According to ML-r2SCAN, the (110) cubic Fr2RbYF6 surface in Fm-3m has a VBM depth below vacuum of 7.27 eV.